# Values estimated by a neural network (not first-principles results)

Calculations on Si0.5Mg0.3Sr0.2O1.5 glass with ML-HSE06 hybrid DFT (remark: a learned potential made the glass) yield an estimated band gap Eg including band-tail states of 5.40 eV.
Calculations on Si0.83Al0.14Sr0.03O1.9 glass with ML-r2SCAN meta-GGA (remark: a learned potential made the glass) yield an estimated band gap Eg including band-tail states of 4.86 eV.
Calculations on silicon strontium oxynitride glass (Sr/(Si+Sr) = 0.08, N/(N+O) = 0.35) with ML-HSE06 hybrid DFT (remark: a learned potential made the glass) yield an estimated band gap Eg including band-tail states of 4.41 eV.
With ML-r2SCAN meta-GGA, we obtain for yttrium aluminum oxynitride glass (Al/(Y+Al) = 0.36, N/(N+O) = 0.39) (remark: a learned potential made the glass) an estimated band gap Eg including band-tail states of 2.76 eV.
Calculations on Al0.71Si0.24Ta0.05O1.67 glass with ML-r2SCAN meta-GGA (remark: a learned potential made the glass) yield an estimated band gap Eg including band-tail states of 4.23 eV.
Calculations on amorphous As79Ta21 oxynitride with 19% N with ML-r2SCAN meta-GGA (remark: a learned potential made the glass) yield an estimated band gap Eg including band-tail states of 2.52 eV.
With ML-HSE06 hybrid DFT, we obtain for amorphous Al55Si24Y21 oxynitride with 16% N (remark: a learned potential made the glass) an estimated band gap Eg including band-tail states of 4.53 eV.
Calculations on amorphous Sb17Se63S20 with ML-HSE06 hybrid DFT (remark: a learned potential made the glass) yield an estimated gap without tail states of 1.75 eV.
With ML-HSE06 hybrid DFT, we obtain for amorphous Ge31As17S52 (remark: a learned potential made the glass) an estimated gap without tail states of 2.38 eV.
Calculations on magnesium silicon oxynitride glass (Si/(Mg+Si) = 0.19, N/(N+O) = 0.12) with ML-HSE06 hybrid DFT (remark: a learned potential made the glass) yield an estimated band gap Eg including band-tail states of 3.86 eV.
Calculations on Ge0.2As0.24Te0.56 glass with ML-r²SCAN+D3 (remark: a learned potential made the glass) yield an estimated gap without tail states of 1.01 eV.
With ML-r²SCAN+D3, we obtain for amorphous Ge23Si5Se58Te14 (remark: a learned potential made the glass) an estimated gap without tail states of 1.56 eV.
Calculations on silicon strontium oxynitride glass (Sr/(Si+Sr) = 0.29, N/(N+O) = 0.11) with ML-r2SCAN meta-GGA (remark: a learned potential made the glass) yield an estimated band gap Eg including band-tail states of 3.69 eV.
Calculations on amorphous Si83Ti17 oxide with ML-HSE06 hybrid DFT (remark: a learned potential made the glass) yield an estimated band gap Eg including band-tail states of 5.22 eV.
Calculations on amorphous As64Ta36 oxynitride with 8% N with ML-r2SCAN meta-GGA (remark: a learned potential made the glass) yield an estimated band gap Eg including band-tail states of 2.96 eV.
Calculations on Y0.49Si0.4Mg0.11O1.65 glass with ML-HSE06 hybrid DFT (remark: a learned potential made the glass) yield an estimated band gap Eg including band-tail states of 5.55 eV.
With ML-HSE06 hybrid DFT, we obtain for Ge0.13As0.22Sb0.65 glass (remark: a learned potential made the glass) an estimated gap without tail states of 1.27 eV.
With ML-r2SCAN meta-GGA, we obtain for amorphous Sb67Sc33 oxide (remark: a learned potential made the glass) an estimated band gap Eg including band-tail states of 2.85 eV.
Calculations on Ge0.25Si0.09Sb0.2Te0.46 glass with ML-r²SCAN+D3 (remark: a learned potential made the glass) yield an estimated gap without tail states of 1.01 eV.
With ML-HSE06 hybrid DFT, we obtain for amorphous Ta72Al28 oxide (remark: a learned potential made the glass) an estimated band gap Eg including band-tail states of 4.68 eV.
Calculations on amorphous S68Sc32 oxynitride with 8% N with ML-HSE06 hybrid DFT (remark: a learned potential made the glass) yield an estimated band gap Eg including band-tail states of 4.83 eV.
Calculations on Al0.56Ta0.31Si0.13O1.87 glass with ML-r2SCAN meta-GGA (remark: a learned potential made the glass) yield an estimated band gap Eg including band-tail states of 3.85 eV.
With ML-r2SCAN meta-GGA, we obtain for Si0.95Sc0.05O1.98 glass (remark: a learned potential made the glass) an estimated band gap Eg including band-tail states of 5.10 eV.
Calculations on As0.06Sb0.16S0.78 glass with ML-HSE06 hybrid DFT (remark: a learned potential made the glass) yield an estimated gap without tail states of 2.22 eV.
Calculations on amorphous Si70Sr30 oxynitride with 23% N with ML-HSE06 hybrid DFT (remark: a learned potential made the glass) yield an estimated band gap Eg including band-tail states of 4.39 eV.
With ML-HSE06 hybrid DFT, we obtain for amorphous Sb54Mg27Sr19 oxide (remark: a learned potential made the glass) an estimated band gap Eg including band-tail states of 4.00 eV.
Calculations on amorphous Al46Si32Sc22 oxide with ML-HSE06 hybrid DFT (remark: a learned potential made the glass) yield an estimated band gap Eg including band-tail states of 5.55 eV.
Calculations on scandium tantalum strontium oxynitride glass (Ta/(Sc+Ta+Sr) = 0.28, Sr/(Sc+Ta+Sr) = 0.26, N/(N+O) = 0.23) with ML-HSE06 hybrid DFT (remark: a learned potential made the glass) yield an estimated band gap Eg including band-tail states of 3.91 eV.
With ML-r2SCAN meta-GGA, we obtain for silicon yttrium titanium oxynitride glass (Y/(Si+Y+Ti) = 0.15, Ti/(Si+Y+Ti) = 0.03, N/(N+O) = 0.38) (remark: a learned potential made the glass) an estimated band gap Eg including band-tail states of 2.65 eV.
Calculations on amorphous Ge43Si6Se51 with ML-r²SCAN+D3 (remark: a learned potential made the glass) yield an estimated gap without tail states of 1.55 eV.
With ML-HSE06 hybrid DFT, we obtain for La0.56Si0.42Ti0.02O1.72 glass (remark: a learned potential made the glass) an estimated band gap Eg including band-tail states of 5.50 eV.
With ML-r²SCAN+D3, we obtain for Ge0.11As0.51Te0.17Se0.21 glass (remark: a learned potential made the glass) an estimated gap without tail states of 1.29 eV.